Surrogate-model predictions (not calculations).

Formula, Symmetry, Case, Functional, Formation energy [eV]
triclinic Ga3SbO7, P-1, "neutral V_Sb center, Sb-rich", ML-r2SCAN, 11.75
Y3CoAlS7, P213, "neutral Y vacancy, Y-rich", ML-r2SCAN, 8.01
PoPd2Bi2, I4/mmm, "neutral Po vacancy, Po-rich", ML-r2SCAN, 1.22
La6Ti2Bi5P5, P63/mcm, "neutral Ti vacancy, Ti-rich", ML-r²SCAN+rVV10, 2.83
monoclinic Ni2(AsO4)F, C2/c, "neutral V_Ni center, Ni-rich", ML-r2SCAN, 4.96
Na4Ta3NbO12, R3, "neutral O vacancy, O-rich", ML-r2SCAN, 6.32
monoclinic Y2IrCu, P21/m, "neutral V_Cu center, Cu-rich", ML-r2SCAN, 0.69
orthorhombic AgIn3As2S2, Fmm2, "neutral V_Ag center, Ag-rich", ML-r²SCAN+rVV10, 0.67